Surrogate-model predictions

AgMg (110) on Mo2N (101) by ML-r2SCAN+rVV10 (remark: this method has passed no lab check, and failed one on pairs that react) → separation work 2.72 J m-2
cubic MgAu (111)/tetragonal BiOCl (001) junction by ML-r2SCAN+rVV10 (remark: this method failed a lab check: work of separation) → ideal work of separation (W_sep) 0.61 J m-2
Cd (0001) on LiF (001) by ML-r2SCAN+rVV10 (remark: this method failed a lab check: a work of adhesion's change between two substrates) → separation work 0.28 J m-2
cubic Li2AgSb (100)/orthorhombic Ca2Ge (100) junction by ML-r2SCAN+rVV10 → ideal work of separation (W_sep) 1.44 J m-2
hexagonal Ti (10-10)/cubic CsHgF3 (100) junction by ML-r2SCAN+rVV10 (remark: this method failed a lab check: work of separation) → ideal work of separation (W_sep) 4.82 J m-2
WC-type ZrTe (10-10)/monoclinic BiS2 (110) junction by ML-r2SCAN+rVV10 (remark: this method failed a lab check: work of separation) → ideal work of separation (W_sep) 0.34 J m-2
I4/mcm Mo5Ge3(101) on Pm-3m SrTl(111) by ML-r2SCAN+rVV10 → ideal work of separation (W_sep) 2.02 J m-2
rhombohedral CaCN2 (01-12)/cubic C (100) junction by ML-r2SCAN+rVV10 → ideal work of separation (W_sep) 1.24 J m-2
Pca21 HfO2(110) on Pnma Sr3GeO(100) by ML-r2SCAN+rVV10 → ideal work of separation (W_sep) 1.54 J m-2
hexagonal ScB2 (11-20)/tetragonal Zr3Te (110) junction by ML-r2SCAN+rVV10 → ideal work of separation (W_sep) 4.6 J m-2
Pnma Cr3C2(100) on Pm-3m ScPd3(100) by ML-r2SCAN+rVV10 → ideal work of separation (W_sep) 3.83 J m-2
orthorhombic V3B4 (110)/tetragonal FePd (001) junction by ML-r2SCAN+rVV10 → ideal work of separation (W_sep) 5.32 J m-2
tetragonal Ti3Ge (101)/cubic Ar (111) junction by ML-r2SCAN+rVV10 (remark: this method failed a lab check: work of separation) → ideal work of separation (W_sep) 0.17 J m-2
face-centered cubic Au (111)/cubic RbI (110) junction by ML-r2SCAN+rVV10 (remark: this method failed a lab check: work of separation) → ideal work of separation (W_sep) 0.45 J m-2
FeB-type TiB (001)/tetragonal SrNb4O6 (001) junction by ML-r2SCAN+rVV10 → ideal work of separation (W_sep) 3.03 J m-2
hexagonal close-packed Os (10-11)/trigonal Ti3O (10-11) junction by ML-r2SCAN+rVV10 → ideal work of separation (W_sep) 5.89 J m-2
Fm-3m Ag(100) on P-3m1 HfSe2(0001) by ML-r2SCAN+rVV10 (remark: this method failed a lab check: work of separation) → ideal work of separation (W_sep) 0.78 J m-2
tetragonal AlInAs2 (100) [zincblende (110)]/rhombohedral SrZrN2 (10-14) junction by ML-r2SCAN+rVV10 → ideal work of separation (W_sep) 0.93 J m-2
Fd-3m YRh2(111) on I4/mmm Pt2Si(101) by ML-r2SCAN+rVV10 → ideal work of separation (W_sep) 3.36 J m-2
monoclinic MoO2 (100)/cubic GeTe (100) junction by ML-r2SCAN+rVV10 (remark: this method failed a lab check: work of separation) → ideal work of separation (W_sep) 0.58 J m-2
hexagonal TaSi2 (0001)/cubic RuAl (110) junction by ML-r2SCAN+rVV10 → ideal work of separation (W_sep) 4.86 J m-2
cubic ZrB12 (111)/hexagonal Na3Sb (0001) junction by ML-r2SCAN+rVV10 (remark: this method failed a lab check: work of separation) → ideal work of separation (W_sep) 1.21 J m-2
tetragonal Ba2ZnN2 (110)/tetragonal MgH2 (110) junction by ML-r2SCAN+rVV10 → ideal work of separation (W_sep) 0.84 J m-2
hexagonal Re (10-10)/tetragonal TaRu (111) junction by ML-r2SCAN+rVV10 → ideal work of separation (W_sep) 4.75 J m-2